Formula  Symmetry  Case  Theory  Remark  Result
c-BN(100) contacted by LaRu2(100), fit 2  -  -  ML-r²SCAN+rVV10 with HSE06 band edges  this method failed a lab check  Φ_Bn 3.5 eV
film of MgF2(110) on ScNbO4(010)  -  -  ML-r²SCAN+rVV10 with HSE06 band edges  -  valence band offset ΔE_v (positive if lower in ScNbO4) -2.4 eV
hexagonal MoS2(0001) deposited on ThN(111)  -  -  ML-r²SCAN+rVV10  this method failed a lab check  interface separation energy 2.0 J/m²
V  No. 229  isolated Ca solute atom  ML-DFT-r2SCAN  -  enthalpy of solution from the pure element 3.4 eV
11 Å tobermorite (Ca5Si6O17·5H2O)  No. 8  -  ML-r²SCAN+rVV10  -  electron band mass 0.5 m₀
ScZn on CdSe(0001)  -  -  ML-r²SCAN with HSE06 band edges  this method failed a lab check  Φ_Bn -0.5 eV
MoO3(100) contacted by ZrTe3(001)  -  -  ML-r²SCAN+rVV10 with HSE06 band edges  this method failed a lab check  Φ_Bn 0.3 eV
FeP2(010) deposited on Ta2O5(100)  -  -  ML-r²SCAN+rVV10  this method failed a lab check  interface separation energy 0.8 J/m²